Estimated by a model fitted to DFT

Formula, Functional, Work of separation [J/m²]
YPd₃(111) (Pm3̄m)/Ag₃Sn(100) (Pmmn), ML-estimated r2SCAN+rVV10, 2.69
titanium(101̄0) (P6₃/mmc)/dinickel germanide (100) (Pnma), ML-estimated r2SCAN+rVV10, 4.08
AgScSe₂(101̄0) (P3̄m1)/TlErS₂(0001) (R3̄m), ML-estimated r2SCAN+rVV10, 0.42
Fm-3m LaH2(111) on P63/mmc Ta2GaC(0001), ML-estimated r2SCAN+rVV10, 2.43